Estimated by a model fitted to DFT

| Formula | Theory | Remark | Result |
|---|---|---|---|
| P6/mmm YB2 (10-11) on P2_1/m TaS3 (10-2) | estimated r2SCAN+rVV10 | - | work per unit area to separate the interface into two free surfaces 1.69 J/m² |
| P6/mmm VB2 (10-11) on P6_3/mmc Be (10-10) | estimated r2SCAN+rVV10 | - | work per unit area to separate the interface into two free surfaces 3.1 J/m² |
| Pm-3n Mo3Ga (110) on Amm2 BaTiO3 (010) | estimated r2SCAN+rVV10 | this method failed a lab check: work of separation | work per unit area to separate the interface into two free surfaces 1.95 J/m² |
| C2/m Ni3Sn4 (001) on Fm-3m Au (100) | estimated r2SCAN+rVV10 | - | work per unit area to separate the interface into two free surfaces 2.36 J/m² |
| P4/nmm Ta2Se(001) on I4/mcm CsN3(101) | estimated r2SCAN+rVV10 | this method failed a lab check: work of separation | work per unit area to separate the interface into two free surfaces 0.25 J/m² |
| Pbcn Mo2C(101) on Pnma Ca3AsN(110) | estimated r2SCAN+rVV10 | this method failed a lab check: work of separation | work per unit area to separate the interface into two free surfaces 2.18 J/m² |
| Immm V3B4 (112) on Fm-3m Th (100) | estimated r2SCAN+rVV10 | - | work per unit area to separate the interface into two free surfaces 3.19 J/m² |
| Pnma Bi2S3 (100) on Pnnm PtO2 (100) | estimated r2SCAN+rVV10 | - | work per unit area to separate the interface into two free surfaces 1.24 J/m² |
| R-3m Bi2Te2S(0001) on R-3m Ge4As2Te7(0001) | estimated r2SCAN+rVV10 | - | work per unit area to separate the interface into two free surfaces 0.32 J/m² |
| Pm-3m HoHg(110) on P21 Te2O5(001) | estimated r2SCAN+rVV10 | this method failed a lab check: work of separation | work per unit area to separate the interface into two free surfaces 2.82 J/m² |
| P6_3/mmc V2GaC (0001) on I-42d AgAlS2 (103) | estimated r2SCAN+rVV10 | this method failed a lab check: work of separation | work per unit area to separate the interface into two free surfaces 2.84 J/m² |
| Im-3m Cs (110) on P6_3/mmc Hf2S (10-12) | estimated r2SCAN+rVV10 | - | work per unit area to separate the interface into two free surfaces 0.73 J/m² |
| Fm-3m PtIn2 (111) on R-3m GaGeTe (0001) | estimated r2SCAN+rVV10 | this method failed a lab check: work of separation | work per unit area to separate the interface into two free surfaces 0.39 J/m² |
| R-3 Y6WO12(10-11) on R-3m RbLuSe2(0001) | estimated r2SCAN+rVV10 | - | work per unit area to separate the interface into two free surfaces 0.48 J/m² |
| Imma BaAg2 (011) on Cmc2_1 Ge2ON2 (100) | estimated r2SCAN+rVV10 | this method failed a lab check: work of separation | work per unit area to separate the interface into two free surfaces 2.74 J/m² |
| Fddd Sc2Se3(001) on P21/m HfSe3(001) | estimated r2SCAN+rVV10 | - | work per unit area to separate the interface into two free surfaces 0.43 J/m² |
| Cmcm Zr3AlN (001) on Pm-3m BaMoO3 (111) | estimated r2SCAN+rVV10 | - | work per unit area to separate the interface into two free surfaces 2.55 J/m² |
| Co(0001) on Ta-ended Ta2N(10−11) (ε-Fe2N structure) | estimated r2SCAN+rVV10 | this method has passed no lab check, and failed one on pairs that react | reversible work per unit area to separate the interface into two free surfaces 4.65 J/m² |
| Pm-3m Cu3Au (110) on I-42d CuInSe2 (101) | estimated r2SCAN+rVV10 | this method failed a lab check: work of separation | work per unit area to separate the interface into two free surfaces 1.45 J/m² |
| I4/mcm Ta5Si3(110) on Pm-3m LaPd3(110) | estimated r2SCAN+rVV10 | - | work per unit area to separate the interface into two free surfaces 3.69 J/m² |
| P63/mmc Mg(10-10) on P213 CoSi(110) | estimated r2SCAN+rVV10 | - | work per unit area to separate the interface into two free surfaces 2 J/m² |
| P6_3/mmc CuS (0001) on P-3m1 CaMg2As2 (0001) | estimated r2SCAN+rVV10 | this method failed a lab check: work of separation | work per unit area to separate the interface into two free surfaces 1.01 J/m² |
| P-3m1 Li2CeP2 (0001) on Fm-3m PbF2 (111) | estimated r2SCAN+rVV10 | - | work per unit area to separate the interface into two free surfaces 1 J/m² |
| P6_222 TaGe2 (0001) on P6_422 TaSi2 (0001) | estimated r2SCAN+rVV10 | - | work per unit area to separate the interface into two free surfaces 4.66 J/m² |